Estimates, from a fitted model

For each compound: ML-estimated fundamental gap [eV]; ML-estimated bulk modulus [GPa]
Sr2HfCu2Se5 (C2/m), 1.26 51
K<sub>3</sub>Eu<sub>3</sub>Sb<sub>4</sub>Se<sub>9</sub>S<sub>3</sub>, 1.08 29.2
K<sub>2</sub>BeAs(OH)O<sub>3</sub>, 5.04 32.7
barium tantalum rhodium oxide Ba<sub>2</sub>TaRhO<sub>6</sub>, 2.19 172
Pr<sub>3</sub>SeCl<sub>3</sub>O<sub>6</sub>, 4.09 78
Si<sub>0.5</sub>Ti<sub>0.5</sub>Se<sub>2</sub>, 0.91 30.7
In<sub>4</sub>Sb<sub>4</sub>Se<sub>3</sub>SnZn, 0.78 38.4
Rb<sub>2</sub>AgBiBr<sub>1.4</sub>I<sub>4.6</sub> (Fm-3m), 1.92 19.3